Compound & Space group & Theory & Largest principal value of ωp [eV] \\
\hline
Ru₂Ti₃ & P4/mmm & ML-r2SCAN & 3.9 \\
BaLa8Mg7Al8Si16 & I-4m2 & ML-r2SCAN & 2.1 \\